{"compound": "P2/c GdTaO4(001) on F-43m AlP(110)", "method": "ML-r2SCAN+rVV10 with HSE06 band edges", "remark": "4f levels left out", "barrier height for holes going from GdTaO4 to AlP [eV]": -3.12}
{"compound": "orthorhombic Na2S5 (110)/cubic InP (110) heterojunction", "method": "ML-r2SCAN+rVV10 with HSE06 band edges", "barrier height for holes going from Na2S5 to InP [eV]": -0.68}
{"compound": "Pnma GeS(100) on P-4m2 Si3Ge(210) [diamond structure (310)]", "method": "ML-r2SCAN+rVV10 with HSE06 band edges", "barrier height for holes going from GeS to Si3Ge [eV]": -0.50}
{"compound": "cubic RbF (100)/monoclinic ScTaO4 (110) heterojunction", "method": "ML-r2SCAN+rVV10 with HSE06 band edges", "barrier height for holes going from RbF to ScTaO4 [eV]": -1.60}
{"compound": "Fm-3m NaCl(100) on P3221 SiO2(10-10)", "method": "ML-r2SCAN+rVV10 with HSE06 band edges", "barrier height for holes going from NaCl to SiO2 [eV]": 0.92}
{"compound": "monoclinic LaNbO4 (110)/cubic ZnSe (110) heterojunction", "method": "ML-r2SCAN+rVV10 with HSE06 band edges", "barrier height for holes going from LaNbO4 to ZnSe [eV]": -1.46}
{"compound": "scheelite-type CaWO4 (112)/orthorhombic Si2N2O (110) heterojunction", "method": "ML-r2SCAN+rVV10 with HSE06 band edges", "barrier height for holes going from CaWO4 to Si2N2O [eV]": -1.65}
{"compound": "cubic MgTe2 (100)/trigonal SnS2 (0001) heterojunction", "method": "ML-r2SCAN+rVV10 with HSE06 band edges", "barrier height for holes going from MgTe2 to SnS2 [eV]": 1.61}
{"compound": "tetragonal AlGaAs2 (100) [zincblende (110)]/tetragonal Pr2O2Te (101) heterojunction, lattice match 2", "method": "ML-r2SCAN+rVV10 with HSE06 band edges", "remark": "4f levels left out", "barrier height for holes going from AlGaAs2 to Pr2O2Te [eV]": -1.03}
{"compound": "tetragonal K2PtCl4 (111)/tetragonal CdZnTe2 (001) [zincblende (100)] heterojunction, lattice match 2", "method": "ML-r2SCAN+rVV10 with HSE06 band edges", "barrier height for holes going from K2PtCl4 to CdZnTe2 [eV]": -2.09}
{"compound": "P21/c TaON(100) on R-3c IrF3(01-12)", "method": "ML-r2SCAN+rVV10 with HSE06 band edges", "barrier height for holes going from TaON to IrF3 [eV]": -0.99}
{"compound": "tetragonal SrS2 (112)/cubic Si (110) heterojunction, lattice match 3", "method": "ML-r2SCAN+rVV10 with HSE06 band edges", "barrier height for holes going from SrS2 to Si [eV]": -0.68}